Estimated by a model fitted to DFT

1. 4H-SiC, Bi-on-Si substitution with As at a site normally held by Si as its nearest neighbour: ML-predicted HSE06 (remark: shallow levels aren't counted) E(+2/0) − E_VBM 1.99 eV
2. polar orthorhombic HfO2, Ag_Hf-C_Hf complex: surrogate HSE06 binding energy (positive if they attract) (Ag_Hf(-1) + C_Hf(+1) → Ag_Hf–C_Hf(0)) 1.46 eV
3. θ-Al2O3 in C2/m, first-neighbour pair formed by interstitial Cr and Ga substituting for Al: ML-predicted HSE06 (remark: shallow levels aren't counted) transition level for 0/-1 relative to the VBM 6.17 eV
4. silicon, diffusing Fe interstitials [+3]: ML-r2SCAN long-range migration barrier 0.94 eV